Machine-learning estimates, not calculations

ML-predicted r2SCAN+rVV10 gives Fm-3m Ac(111) on P63mc MoN(10-10) a work of separation W_sep of 2.6 J m-2.

ML-predicted r2SCAN+rVV10 predicts that a Mg(0001) coating on scheelite-type CaWO₄(001) (remark: this method failed a lab check: a work of adhesion's change between two substrates) has a work of separation W_sep of 0.5 J m-2.

ML-predicted r2SCAN+rVV10 predicts that Fd-3m PrPt2(111) on R-3c Al2O3(0001) (remark: this method failed a lab check: work of separation) has a work of separation W_sep of 2.5 J m-2.

ML-predicted r2SCAN+rVV10 predicts that Cmcm ScGe(111) on Fdd2 Ag2O3(110) (remark: this method failed a lab check: work of separation) has a work of separation W_sep of 6.2 J m-2.

ML-predicted r2SCAN+rVV10 predicts that a film of hexagonal NdGa₂(0001) on rhombohedral InSe(0001) (remark: this method failed a lab check: work of separation) has a work of separation W_sep of 2 J m-2.

ML-predicted r2SCAN+rVV10 predicts that Pm-3m FeNi3(111) on P4/nmm ZrSiSe(001) has a work of separation W_sep of 1.6 J m-2.

ML-predicted r2SCAN+rVV10 predicts that a Ti(0001) coating on monazite-type LaPO₄(001) (remark: this method failed a lab check: a work of adhesion's change between two substrates) has a work of separation W_sep of 1.5 J m-2.

ML-predicted r2SCAN+rVV10 predicts that Pnma SrNbO3(100) on Pm-3m ScPd3(110) has a work of separation W_sep of 2.8 J m-2.